Within ML-r2SCAN meta-GGA, Y15ZrSi16 (Cmm2) is found to have an electron-phonon resistivity at 300 K of 57 μΩ cm.

Within ML-r2SCAN meta-GGA, SrSi2O2N2 (Cmc21) is found to have a static dielectric constant ε_0 of 11.